cubic BaSnO3 (100) with an orthorhombic BaH2 (100) overlayer / ML-r²SCAN+rVV10 (remark: this method failed a lab check) / work of separation: 1.9 J/m²
orthorhombic Pd3S (001) with a trigonal Co2AlSi2 (01-11) overlayer / ML-r²SCAN+rVV10 (remark: this method failed a lab check) / work of separation: 3.1 J/m²
tetragonal BaO2 (001) with a palmierite-type Ba3V2O8 (0001) overlayer / ML-r²SCAN+rVV10 (remark: this method failed a lab check) / work of separation: 0.5 J/m²
orthorhombic KO (110) with an α-AlAsO4 (0001) overlayer / ML-r²SCAN+rVV10 (remark: this method failed a lab check) / work of separation: 1.4 J/m²
P42/mnm TiO2(101) on Cmcm Ta3N5(110) / ML-r²SCAN+rVV10 (remark: this method failed a lab check) / work of separation: 1.5 J/m²
R-3c NaNO3(0001) on F-43m GaAs(111)A, fit 2 / ML-r²SCAN+rVV10 (remark: this method failed a lab check) / work of separation: 0.4 J/m²
CsCl-type ThTe (100) with a hexagonal WSe2 (0001) overlayer, coincidence cell 4 / ML-r²SCAN+rVV10 (remark: this method failed a lab check) / work of separation: 1.6 J/m²
cubic ZnS (111)B with an antifluorite Rh2P (111) overlayer, coincidence cell 2 / ML-r²SCAN+rVV10 (remark: this method failed a lab check) / work of separation: 1.4 J/m²
Fm-3m Pd(100) on R3m BaTiO3(11-20) / ML-r²SCAN+rVV10 (remark: this method failed a lab check) / work of separation: 1.2 J/m²
Cmcm ZrSi(010) on Im-3m Ir3Ge7(100) / ML-r²SCAN+rVV10 (remark: this method failed a lab check) / work of separation: 2.4 J/m²
Fd-3m ZrMo2(100) on C2221 Y3TaO7(110) / ML-r²SCAN+rVV10 (remark: this method failed a lab check) / work of separation: 2.4 J/m²
tetragonal BaTiO3 (100) with a fcc Au (111) overlayer / ML-r²SCAN+rVV10 (remark: this method failed a lab check) / work of separation: 0.9 J/m²
tetragonal SnO (001) with a cubic CoAl2O4 (110) overlayer / ML-r²SCAN+rVV10 (remark: this method failed a lab check) / work of separation: 0.6 J/m²
P63/mmc Sr(0001) on R3m InGaZnO4(11-20) / ML-r²SCAN+rVV10 (remark: this method failed a lab check) / work of separation: 2.4 J/m²
orthorhombic VB (010) with a cubic Y2O3 (110) overlayer, coincidence cell 2 / ML-r²SCAN+rVV10 (remark: this method failed a lab check) / work of separation: 2.3 J/m²
Pm-3m NiAl(110) on P63/mmc MoTe2(0001) / ML-r²SCAN+rVV10 (remark: this method failed a lab check) / work of separation: 0.7 J/m²
Fm-3m Ir(111) on P3112 V6C5(0001) / ML-r²SCAN+rVV10 (remark: this method failed a lab check) / work of separation: 5.8 J/m²
zinc-blende AlSb (111)B with a tetragonal Cu2ZnGeS4 (110) overlayer / ML-r²SCAN+rVV10 (remark: this method failed a lab check) / work of separation: 1.0 J/m²
tetragonal ZrO2 (001) with a rhombohedral RbIO3 (11-20) overlayer / ML-r²SCAN+rVV10 (remark: this method failed a lab check) / work of separation: 0.8 J/m²
P63/mmc InSe(0001) on Im-3m Na(110), fit 2 / ML-r²SCAN+rVV10 (remark: this method failed a lab check) / work of separation: 0.7 J/m²
tetragonal Ag2BaGeS4 (001) with a C15 YNi2 (111) overlayer / ML-r²SCAN+rVV10 (remark: this method failed a lab check) / work of separation: 2.5 J/m²
tetragonal AgYTe2 (001) with a fcc Ag (111) overlayer / ML-r²SCAN+rVV10 (remark: this method failed a lab check) / work of separation: 0.9 J/m²
P-1 HfZrO4(101) [baddeleyite (-101)] on P-4m2 AlGaAs2(100) [zincblende (110)] / ML-r²SCAN+rVV10 (remark: this method failed a lab check) / work of separation: 1.2 J/m²
cubic CaSe (100) with a cubic TbHg (100) overlayer / ML-r²SCAN+rVV10 (remark: this method failed a lab check) / work of separation: 1.0 J/m²